{"compound": "Sr3PN", "space_group": "Pnma", "method": "ML-r²SCAN", "optical permittivity ε_opt": 6.8}
{"compound": "junction between Al0.0625Ga0.9375As0.1875Sb0.8125 and GaSb0.125As0.875 on a (001) GaAs substrate", "method": "ML-HSE06 + SOC", "remark": "this method failed a lab check", "conduction band step from Al0.0625Ga0.9375As0.1875Sb0.8125 to GaAs0.875Sb0.125 [eV]": -0.2}
{"compound": "AlNaK2As2(2 1 1)", "space_group": "Ibam", "system": "from the bulk band edges", "method": "ML-r²SCAN", "valence band maximum below the vacuum level [eV]": 3.3}
{"compound": "TiAl(101) on ThO2(110) (fluorite structure)", "method": "ML-r2SCAN+rVV10 with HSE06 band edges", "n-type SBH [eV]": 2.0}
{"compound": "Ag10As6P4O25F10", "space_group": "C2/c", "method": "ML-r2SCAN and r2SCAN+rVV10", "optical permittivity ε_opt": 3.1}
{"compound": "In solute in Pt at 700 K", "method": "ML-r²SCAN", "grain boundary segregation free energy [eV]": -0.2}
{"compound": "interface between Cu3Au(111) and GaPO4(01−12) (berlinite type)", "method": "ML-r2SCAN+rVV10", "remark": "this method failed a lab check", "W_sep [J/m2]": 0.8}
{"compound": "GaAsS3(0 0 1)", "space_group": "Pnma", "system": "from the bulk band edges", "method": "ML-r2SCAN+rVV10", "valence band maximum below the vacuum level [eV]": 6.0}
{"compound": "GaGe3N5", "space_group": "Pna21", "method": "ML-HSE", "optical permittivity ε_opt": 4.8}
{"compound": "MnRb3H8(10-10)", "space_group": "P63mc", "system": "from the bulk band edges", "method": "ML-HSE", "valence band maximum below the vacuum level [eV]": 3.9}
{"compound": "Fe6Mg4Y9Ca8", "space_group": "P-1", "method": "ML-r²SCAN", "modulus of rigidity (G) [GPa]": 17}
{"compound": "Sr2SbBiAs", "space_group": "Cmc21", "method": "ML-r2SCAN+rVV10", "predicted band gap [eV]": 0.0}
{"compound": "In0.8125Al0.1875Sb/In0.25Al0.4375Ga0.3125Sb on In0.5625Ga0.4375As(110)", "method": "ML-HSE06 + SOC", "remark": "this method failed a lab check", "valence band step from In0.25Al0.4375Ga0.3125Sb to In0.8125Al0.1875Sb [eV]": 0.3}
{"compound": "Ga2Co15Ge", "space_group": "Cmmm", "method": "ML-r²SCAN", "modulus of rigidity (G) [GPa]": 77}
{"compound": "amorphous Ga47Nb29Zn24 oxide", "method": "ML-r²SCAN", "remark": "a learned potential made the glass", "static dielectric constant": 15}
{"compound": "Sr2GeSe4", "space_group": "Ama2", "system": "Al on Ge's site", "method": "ML-DD-RSH-CAM", "remark": "further charges may be stable", "acceptor ionization energy (0/-) [eV]": 0.8}
{"compound": "Ge(111)–Au3Cu interface", "method": "ML-r2SCAN with HSE06 band edges", "remark": "this method failed a lab check", "n-type SBH [eV]": 0.7}
{"compound": "Au2BeK3Cl8F3", "space_group": "C2/c", "method": "ML-HSE", "optical permittivity ε_opt": 2.8}
{"compound": "Ti3BaO7", "space_group": "P21/m", "method": "ML-r²SCAN", "orientation-averaged linear expansion coefficient α(300 K) [ppm/K]": 9}
{"compound": "melt-quenched amorphous Si–B–O–N (32.8 at.% Si, 3.6 at.% B, 48.3 at.% O and 15.2 at.% N)", "method": "ML-r²SCAN", "remark": "a learned potential made the glass", "static dielectric constant": 4.6}
{"compound": "junction between CdSe and MgS0.3125Se0.1875Te0.5 on a (001) InP substrate", "method": "ML-HSE06 + SOC", "remark": "this method failed a lab check", "valence band step from MgS0.3125Se0.1875Te0.5 to CdSe [eV]": -0.1}
{"compound": "2L-FeC4N2H8O4", "method": "ML-r2SCAN+rVV10", "remark": "this method failed a lab check", "work of separation W_sep [J/m2]": 0.44}
{"compound": "β-Ga2O3(010)–PdGe interface", "method": "ML-r2SCAN with HSE06 band edges", "remark": "this method failed a lab check", "n-type SBH [eV]": 0.9}
{"compound": "Cu3Ti2Y3(11-22)", "space_group": "P63/mcm", "method": "ML-r²SCAN", "work function Φ [eV]": 3.3}